Compound	Symmetry	Theory	Elastic tensor component C11 [GPa]
NaTaTi7VO19	P2/c	ML-DFT (r2SCAN)	244
PdCa4O4Au	P4/n	ML-r2SCAN+rVV10	162
Sr2Au3PdP4	P-4m2	ML-DFT (r2SCAN)	132
Ho3Hf2Ti3Ge6B12	Pbam	ML-DFT (r2SCAN)	370